A fitted model's guesses for known or invented materials:

ML-r²SCAN+rVV10 with HSE06 band edges run on tetragonal tungsten disilicide (101) contact on tetragonal barium molybdate (112), coincidence cell 2 (remark: this method failed a lab check) finished: electron Schottky barrier = 0.90 eV
ML-r2SCAN run on BaGeAl2S6 (P21/c) finished: bulk elastic modulus = 31.5 GPa
ML-r2SCAN run on LuHfOx glass (Lu:Hf = 54:46) (remark: a learned potential made the glass) finished: static dielectric constant ε_0 = 16.9
ML-r²SCAN+U and HSE06 run on NiGeO3 (R3c) finished: high-frequency dielectric constant = 4.23
ML-r2SCAN run on NiGe₃(011) slab (#4) finished: surface energy γ = 0.81 J m⁻²
ML-r2SCAN run on GdTa₃O₆(20-21) slab (#182) finished: surface energy γ = 1.87 J m⁻²
ML-r²SCAN+rVV10 run on CaZrFe (#107) finished: estimated E_g = 0.00 eV
ML-r²SCAN+rVV10 with HSE06 band edges run on Pb₃P₂S₈ (#198), sulfur on the lead site (S_{Pb}), in the growth that favours it most (remark: further charges may be stable) finished: formation energy for E_F in the middle of the band gap = 0.98 eV
ML-HSE06 run on W3Be4C5 (P-6m2) finished: estimated E_g = 0.10 eV
ML-r2SCAN run on La₃YIn₁₂Se₁₈S₆ (#102) finished: estimated E_g = 1.58 eV
ML-r2SCAN run on Ba₆Ta₃Be₃Pt₆Au (#11) finished: bulk elastic modulus = 47.0 GPa
ML-r²SCAN+D3 run on Al–Ge–Se glass (22 at.% Al, 18 at.% Ge and 60 at.% Se) (remark: a learned potential made the glass) finished: ΔE_form = -0.58 eV atom⁻¹